Rough figures, taken from calculations and perturbed at random.

The short answer is that the approximate HSE06+SOC electron barrier from the first layer into the second for In0.1875Ga0.8125As0.4375P0.5625/In0.4375Ga0.5625As0.25P0.75 on a (001) GaAs substrate is -0.3 eV.
System: Ge0.71875Si0.28125/Ge0.875Si0.125 on a (001) Si substrate; functional: approximate HSE06+SOC; electron barrier from the first layer into the second: about 0.1 eV.
Within the approximate HSE06+SOC approximation, the electron barrier from the first layer into the second for Cd0.9375Zn0.0625Se/Zn0.4375Cd0.5625S0.5Te0.5 on a (001) ZnS0.3125Te0.6875 substrate takes the value about 0.62 eV.
The value we adopt for the approximate HSE06+SOC electron barrier from the first layer into the second of Ga0.1875In0.8125As/InP0.9375As0.0625 on a (001) In0.6875Al0.3125As substrate is about 0.5 eV.
If you need the electron barrier from the first layer into the second for β-Ga1.75Al0.25O3/β-Ga0.75Al1.25O3 on a (001) β-Al1.25Ga0.75O3 substrate, approximate dielectric-dependent hybrid+SOC gives 0.97 eV.
System: In0.5625Al0.4375As/AlAs0.6875Sb0.3125 on GaAs0.5Sb0.5(001); functional: approximate HSE06+SOC; electron barrier from the first layer into the second: 0.44 eV.
